# Learned estimates of DFT results for real and hypothetical materials

[ML-r2SCAN+rVV10] ZrS2 monolayer contacted by ZrTe2: unrelaxed work of separation = 0.24 J/m²
[ML-r2SCAN+rVV10] monolayer PbI2 on Fe(110): unrelaxed work of separation = 1.32 J/m²
[ML-r2SCAN+rVV10] PdSe2 monolayer contacted by TaC(100): unrelaxed work of separation = 1.49 J/m²
[ML-r2SCAN+rVV10] SnS monolayer contacted by Cd(0001): unrelaxed work of separation = 0.52 J/m²
[ML-r2SCAN+rVV10] monolayer WSi2N4 on NiAl(110): unrelaxed work of separation = 0.34 J/m²
[ML-r2SCAN+rVV10] ZrS2 monolayer contacted by NiSi2(110): unrelaxed work of separation = 0.39 J/m²
[ML-r2SCAN+rVV10] antimonene monolayer contacted by Os(0001): unrelaxed work of separation = 1.84 J/m²
[ML-r2SCAN+rVV10] MoSSe monolayer (Se side down) contacted by Au(110): unrelaxed work of separation = 0.79 J/m²
[ML-r2SCAN+rVV10] MoS2 monolayer contacted by Cr(110): unrelaxed work of separation = 2.08 J/m²
[ML-r2SCAN+rVV10] HfSe2 monolayer contacted by Hf(0001): unrelaxed work of separation = 1.97 J/m²
[ML-r2SCAN+rVV10] MoS2 monolayer contacted by Bi(0001): unrelaxed work of separation = 0.30 J/m²
[ML-r2SCAN+rVV10] HfS2 monolayer contacted by Tl(0001): unrelaxed work of separation = 0.56 J/m²
[ML-r2SCAN+rVV10] MoTe2 monolayer contacted by VN(100): unrelaxed work of separation = 0.61 J/m²
[ML-r2SCAN+rVV10] PdSe2 monolayer contacted by Pt(111): unrelaxed work of separation = 1.78 J/m²
[ML-r2SCAN+rVV10] h-BN monolayer contacted by Ti3C2Cl2: unrelaxed work of separation = 0.26 J/m²
[ML-r2SCAN+rVV10] monolayer BiOBr on RuAl(110): unrelaxed work of separation = 0.51 J/m²
[ML-r2SCAN+rVV10] ZrNCl monolayer contacted by Pd(100): unrelaxed work of separation = 0.57 J/m²
[ML-r2SCAN+rVV10] TiS3 monolayer contacted by Au(100): unrelaxed work of separation = 0.71 J/m²
[ML-r2SCAN+rVV10] GeSe monolayer contacted by Bi(0001): unrelaxed work of separation = 0.40 J/m²
[ML-r2SCAN+rVV10] WSSe monolayer (S side down) contacted by TiS2: unrelaxed work of separation = 0.29 J/m²
[ML-r2SCAN+rVV10] ZrNCl monolayer contacted by graphite: unrelaxed work of separation = 0.29 J/m²
[ML-r2SCAN+rVV10] MoS2 monolayer contacted by AuIn2(111): unrelaxed work of separation = 0.47 J/m²
[ML-r2SCAN+rVV10] monolayer PbI2 on Ru(10-10): unrelaxed work of separation = 1.03 J/m²
[ML-r2SCAN+rVV10] arsenene monolayer contacted by PtTe: unrelaxed work of separation = 0.32 J/m²